These calculated values have been blurred a little, so none is exact

Calculations on the nearest-neighbour pair of Ca substituting for Hf and the O monovacancy in monoclinic HfO2 with approximate HSE06 yield a binding energy of the pair in charge state 0 of 1.36 eV.